Values estimated by a neural network for known or invented materials (not calculations):

Crystal, Space group, Method, Mean electron effective mass [m_e]
Mg4O12Ta2W, R-3, ML-r²SCAN, 3.1
C11H17Br3O4, P21, ML-r2SCAN+rVV10, 7.4
Cd2F9K3Zn, P-3m1, ML-r²SCAN, 0.49
Cl8HgTl, R32, ML-r2SCAN+rVV10, 2.76
Li3NbS4, P-43m, ML-r2SCAN+rVV10, 2.04
Mg4N4Zr, P4/mmm, ML-r²SCAN, 0.34
BrCl2Cs5O, Immm, ML-r2SCAN+rVV10, 0.45
ZnNiP2O7, P21/c, ML-r2SCAN+U, 24.6
Au3Bi3Br6Cl14, P-1, ML-r2SCAN+rVV10, 4.4
CuNb3O12Th2, C2/c, ML-r²SCAN, 4.2
MgBr2·H2O, Pnma, ML-r2SCAN+rVV10, 0.33
B4FrH16Y, I41/a, ML-r²SCAN, 2.16
PbVO4, C2/c, ML-r2SCAN+U, 2.68
K2Na2NpO4, C2/m, ML-r²SCAN, 1.07
BaH8O2Sn10, Cc, ML-r2SCAN+rVV10, 0.42
Ba2Cs3RbSe8U2, P21, ML-r2SCAN+rVV10, 8.0